Crystal; Space group; Functional; Free-carrier plasma frequency [eV]
CdRhPd3; Cmcm; ML-DFT (r2SCAN); 3.92
Y4Si; P-3m1; ML-DFT (r2SCAN); 1.93